ML estimates for materials that may not exist

Q: What does ML-RPBE give for the (110) cubic nickel diarsenide surface (space group Fm-3m)?
A: The adsorption energy of H by RPBE is 0.12 eV.

Task: estimate the ML model of the study of adsorption in HSE06 (starting from r2SCAN's structures) result for the (010) orthorhombic Y6IrBi2 surface (space group Cmce).
Answer: adsorption energy of NH3 by HSE06 -1.02 eV

Task: estimate the ML-r2SCAN+rVV10 result for monoclinic ordered BeSnSb0.5P1.5 (space group C2).
Answer: hole mass 0.302 m_e

Q: What does ML-HSE06+SOC give for the In0.1875Al0.3125Ga0.5P–AlAs1−xPx (x = 0.125) heterointerface on a (110) GaAs substrate (remark: this method failed a lab check)?
A: The electron barrier from the first layer into the second is -0.12 eV.

Task: estimate the ML-r2SCAN+rVV10 result for Cmcm YSi(010) on R-3m ScAlCO(01-12) (remark: this method failed a lab check).
Answer: work of separation 1.27 J/m²

Task: estimate the ML-DFT (r2SCAN) result for the CdS(0001)/Bi interface.
Answer: interface energy 0.47 J/m²

Task: estimate the ML-hybrid DFT (HSE06) result for trigonal MgIr2O6 (space group P-31m).
Answer: predicted band gap 0.39 eV

Q: What does ML-HSE06+SOC give for the GaSb–In0.0625Al0.9375As0.375Sb0.625 heterointerface on a (001) In0.75Al0.25As substrate (remark: this method failed a lab check)?
A: The electron barrier from the first layer into the second is 0.10 eV.